* monolayer Sb2Te3 on a RuAl(110) electrode: ML-r2SCAN+rVV10 with HSE06 band edges (remark: this method failed a lab check) n-type barrier height -0.14 eV
* monolayer PdSe2 on a Ni(111) electrode: ML-r2SCAN+rVV10 with HSE06 band edges (remark: this method failed a lab check) n-type barrier height 1.03 eV